Estimates, from a fitted model

For each compound: ML-estimated heat conductivity [W/(m K)]; ML-estimated highest phonon frequency [cm⁻¹]; ML-estimated Debye temperature [kelvin]; ML-estimated polycrystalline bulk modulus [gigapascals]
ZnTe2Bi2, 0.73 152 154 35.2
Tm3Al5O12, 8.9 878 636 190
Al4As2O11, 9.9 1040 679 135
SmGaO3, 6.1 684 513 185
K2La0.02Er0.98LuF8 (I41/a), 2.50 465 299 55
NiZr6Si2, 13.7 309 362 121
K5SbO5, 1.70 635 284 38.8
CrLiSe2, 1.75 311 286 52
TaGa3O7, 3.37 916 480 169
Rb3Eu3SnS8, 1.08 339 197 31.6
Cu2NaP2, 42.8 400 335 76
SnPdSe2, 1.92 216 197 57
Ag8SnMo2S10, 0.487 432 171 42.0
Nd0.01VY0.99O4, 9.4 888 473 132
KYSeO, 3.38 432 302 57
LaTe2Ag, 0.90 142 188 44.5